Estimated by a model fitted to DFT

ML-estimated HSE06 predicts that C on O's site next to Li on Al's site in α-Al2O3 (space group R-3c) has a binding energy for C$_{\mathrm{O}}^{2+}$ + Li$_{\mathrm{Al}}^{2-}$ -> (C$_{\mathrm{O}}$-Li$_{\mathrm{Al}}$)$^{0}$ (positive means attraction) of 2.66 eV.